Within ML-r2SCAN on a learned potential's paths, Pt migration by the interstitial mechanism in YbPt2Si2 [I4/mmm] (path: the easiest) is found to have an activation barrier for hopping of 0.64 eV. As_i diffusion in Ba5Li12La2Sn2As12 [Pbam] (path: the easiest) was studied in ML-HSE06 on a learned potential's paths, where its activation barrier for hopping equals 0.74 eV. Te_i diffusion in LaAl3Te6 [P2_1/m] (path: the easiest) was studied in ML-r2SCAN+rVV10 on a learned potential's paths, where its activation barrier for hopping equals 0.36 eV. Within ML-HSE06 on a learned potential's paths, oxygen vacancy hopping in CTiO4 [P-1] (ion charge: -2, path: the easiest) is found to have an activation barrier for hopping of 0.82 eV.